| compound | symmetry | theory | remark | result |
|---|---|---|---|---|
| Ca₂BaAs₂ | P3̄m1, no. 164 | ML-r²SCAN+rVV10 | without LO-TO splitting | highest optical phonon frequency at Γ 209 cm-1 |
| AlRhRuTa | F4̄3m, no. 216 | ML-DFT (r2SCAN) | - | modulus of elasticity in shear 77 GPa |
| amorphous Sc60Si40 oxide | - | ML-DFT (r2SCAN) | a learned potential made the glass | formation energy -3.3 eV atom⁻¹ |
| Zn₃PdBa₄ | Pmm2, no. 25 | ML-DFT (r2SCAN) | - | bulk elastic modulus 21 GPa |